Formula, Symmetry, Case, Functional, Remark, Result
Sc3Au9Zn2, Immm, "neutral Sc vacancy, Sc-rich", ML-r²SCAN, -, formation enthalpy 2.83 eV
bilayer ThLaSe6, -, -, ML-r2SCAN+rVV10, this method failed a lab check, W_sep 0.348 J m⁻²
amorphous TiAsS (atomic ratio Ti:As:S = 26:13:61), -, -, ML-r2SCAN+D3, a learned potential made the glass, estimated band gap excluding tail states 1.64 eV
Ag2HgSiTe2S2, C2, Li on Hg's site, ML-HSE, further charges may be stable, acceptor ionization energy (0/1-) 0.04 eV